crystal & space group & case & method & remark & ionization potential (IP) [eV] \\
\hline
RbLiS & P63/mmc & (10-11) surface & ML-r2SCAN meta-GGA & - & 3.17 \\
tetragonal Mg$_7$Ge$_7$As$_9$P$_5$ & P4/nbm & (201)-oriented surface & ML-r2SCAN meta-GGA & - & 5.05 \\
trigonal LaLuTeO$_6$ & P$\bar{3}$1c & (10$\bar{1}$2)-oriented surface & ML-r2SCAN+U & - & 6.30 \\
monoclinic NaHoTmAgTe$_4$ & C2 & (10$\bar{1}$)-oriented surface & ML-r2SCAN+rVV10 & 4f levels left out & 5.03 \\
K3Sb6Se3S4 & Pbca & (001) surface & ML-r2SCAN meta-GGA & - & 4.76 \\
rhombohedral Rb$_2$WO$_3$(PoO$_3$) & R3m & (11$\bar{2}$0)-oriented surface & ML-r2SCAN meta-GGA & - & 6.29 \\
Be6SiO8 & Cmcm & (011) surface & ML-r2SCAN meta-GGA & - & 7.28 \\
orthorhombic BaMgZnP$_2$ & Pnma & (102)-oriented surface & ML-r2SCAN meta-GGA & - & 3.53 \\
trigonal BaCa$_2$N$_2$ & P$\bar{3}$m1 & (0001)-oriented surface & ML-r2SCAN meta-GGA & - & 1.98 \\
orthorhombic Sr$_2$Nb$_2$O$_7$ (strontium pyroniobate) & Pnma & (111)-oriented surface & ML-r2SCAN+rVV10 & - & 5.75 \\
BiAlS3 & Ama2 & (113) surface & ML-r2SCAN+rVV10 & - & 6.17 \\
tetragonal CaBe$_8$N$_6$ & I4/mmm & (102)-oriented surface & ML-r2SCAN meta-GGA & - & 3.99 \\
monoclinic YF$_3$ (yttrium fluoride) & Cm & (010)-oriented surface & ML-r2SCAN meta-GGA & - & 9.23 \\
Li3AtCl2 & Imm2 & (110) surface & ML-r2SCAN+rVV10 & - & 6.28 \\
B4Sb3P & Pmn21 & (010) surface & ML-r2SCAN meta-GGA & - & 4.57 \\
tetragonal K$_2$ZnV$_2$O$_7$ & P$\bar{4}$2$_1$m & (100)-oriented surface & ML-r2SCAN+U & - & 5.59 \\